Estimates, from a fitted model

Columns: ML-estimated linear thermal expansion coefficient [ppm/K]; ML-estimated volume per atom [Å^3]
Ti3Si0.67Ge0.33C2: 9 12.1
hexagonal H4IN (space group P6_3mc, hexagonal): 28 14.8
AgO7Ti2V: 6.1 12.4
ZrP0.9118Ge0.0282: 10 18.3
Cr5NiRh6: 11 13.2
Mo2O8RbY: 15 15.8
C2Cr2FeTi: 9 10.0
Au7Sr3V3: 15 21
YCrSO6 (space group P-31c): 7.6 11.9
CuMnO3: 9 9.9
S2W5: 6.9 15.9
CdF6Hf: 4.3 17.3
CrOSn2: 15 18.2
Hf3Mn6Ge6TeC: 11 15.2
Fe0.9Rh1.1: 9 13.5
Zr2VS: 9 17.7
F: 44 15.2
Sc2Ge2O7: 3.9 12.1
Mo0.3V0.7: 7.7 14.3
ClO3SeTl: 32 19.7
orthorhombic Co2O4Sr (space group Pnma, orthorhombic): 10 11.1
LaY0.56Mg0.44O3: 10 13.5
DyKO6Ti2: 10 11.9
La7Ni2Te2: 13 30
RbYVRhO6: 10 14.1
Sc0.1Mn0.9: 16 13.4
cubic Co5Rh (space group F-43m, cubic): 11 11.7
triclinic V8O14.92N0.08 (space group P-1, triclinic): 11 10.0
O9Sr3Ta2Zn: 10 12.9
Y6Zr3In2S18: 12 22
Pb0.76Cd0.24Te: 20 33
C4GaSiTi6: 10 12.2